Learned estimates of DFT results for real and hypothetical materials (not simulated directly):

Q: What does ML-r²SCAN give for amorphous Sb66Al34 oxide (remark: a learned potential made the glass)?
A: The form. energy is -2.18 eV per atom.

Q: What does ML-r²SCAN give for amorphous Si96Sc4 oxynitride with 23% N (remark: a learned potential made the glass)?
A: The form. energy is -2.42 eV per atom.

Task: estimate the ML-r²SCAN result for amorphous Al0.69Ta0.21Si0.1O1.76 (remark: a learned potential made the glass).
Answer: form. energy -3.06 eV per atom

Task: estimate the ML-r²SCAN result for a-La0.41Mg0.33Si0.26O1.47 (remark: a learned potential made the glass).
Answer: form. energy -3.29 eV per atom

Task: estimate the ML-r2SCAN+D3 result for amorphous As41S49Si4Te6 (remark: a learned potential made the glass).
Answer: form. energy -0.09 eV per atom

Q: What does ML-r2SCAN+D3 give for amorphous As25Sb22Se44Si9 (remark: a learned potential made the glass)?
A: The form. energy is -0.12 eV per atom.

Q: What does ML-r²SCAN give for amorphous Si0.45Al0.28La0.19Sr0.08O1.685 (remark: a learned potential made the glass)?
A: The form. energy is -3.20 eV per atom.

Q: What does ML-r²SCAN give for amorphous SiLaMgOxNy (Si:La:Mg = 82:11:7, O:N = 85:15) (remark: a learned potential made the glass)?
A: The form. energy is -2.68 eV per atom.

Q: What does ML-r²SCAN give for amorphous SiTiSrOxNy (Si:Ti:Sr = 48:30:22, O:N = 65:35) (remark: a learned potential made the glass)?
A: The form. energy is -2.40 eV per atom.

Q: What does ML-r²SCAN give for amorphous Si83Ti17 oxynitride with 18% N (remark: a learned potential made the glass)?
A: The form. energy is -2.54 eV per atom.

Q: What does ML-r2SCAN+D3 give for amorphous Ge15Ta9Se76 (remark: a learned potential made the glass)?
A: The form. energy is -0.23 eV per atom.

Task: estimate the ML-r²SCAN result for amorphous Si0.6La0.2Mg0.12Ti0.08O1.78 (remark: a learned potential made the glass).
Answer: form. energy -3.12 eV per atom

Task: estimate the ML-r2SCAN+D3 result for amorphous As23S56Se21 (remark: a learned potential made the glass).
Answer: form. energy 0.02 eV per atom

Q: What does ML-r2SCAN+D3 give for amorphous S27Sb13Se56Si4 (remark: a learned potential made the glass)?
A: The form. energy is -0.04 eV per atom.

Task: estimate the ML-r²SCAN result for amorphous SiTaYOxNy (Si:Ta:Y = 61:25:14, O:N = 77:23) (remark: a learned potential made the glass).
Answer: form. energy -2.54 eV per atom

Task: estimate the ML-r²SCAN result for amorphous Al0.56Si0.44O1.72 (remark: a learned potential made the glass).
Answer: form. energy -3.01 eV per atom

Q: What does ML-r2SCAN+D3 give for amorphous Ge36S35Se29 (remark: a learned potential made the glass)?
A: The form. energy is -0.22 eV per atom.

Task: estimate the ML-r²SCAN result for amorphous Al0.65Ge0.24La0.11O1.62 (remark: a learned potential made the glass).
Answer: form. energy -2.94 eV per atom

Task: estimate the ML-r2SCAN+D3 result for amorphous Ge6S11Sb40Te43 (remark: a learned potential made the glass).
Answer: form. energy -0.03 eV per atom

Q: What does ML-r²SCAN give for amorphous Si71Sr26La3 oxide (remark: a learned potential made the glass)?
A: The form. energy is -3.06 eV per atom.

Q: What does ML-r²SCAN give for amorphous SiTaLaOxNy (Si:Ta:La = 54:40:6, O:N = 65:35) (remark: a learned potential made the glass)?
A: The form. energy is -2.23 eV per atom.

Task: estimate the ML-r2SCAN+D3 result for amorphous Sb22Ge13Te65 (remark: a learned potential made the glass).
Answer: form. energy 0.02 eV per atom

Task: estimate the ML-r2SCAN+D3 result for amorphous Ge57Sb4Se24Si3Te12 (remark: a learned potential made the glass).
Answer: form. energy -0.01 eV per atom

Task: estimate the ML-r2SCAN+D3 result for amorphous Ga18S62Sb8Se12 (remark: a learned potential made the glass).
Answer: form. energy -0.26 eV per atom